{"compound": "beta-AgI3O8", "method": "ML-r2SCAN", "incompressibility [GPa]": 28.3}
{"compound": "Ba5IrAg", "space_group": "C2/c", "method": "ML-r2SCAN", "incompressibility [GPa]": 12.6}
{"compound": "tungsten sulfide (W3S4)", "space_group": "R-3", "method": "ML-r²SCAN+rVV10", "incompressibility [GPa]": 72}
{"compound": "copper bismuth oxide (CuBi4O8)", "space_group": "P1", "method": "ML-r2SCAN", "incompressibility [GPa]": 62}